Surrogate-model predictions

{"compound": "monoclinic HfO2", "space_group": "P21/c", "system": "P-on-O substitution next to an empty Hf lattice site", "method": "ML-HSE06", "remark": "shallow levels aren't counted", "(-1/-3) level measured from the valence band maximum [eV]": 3.55}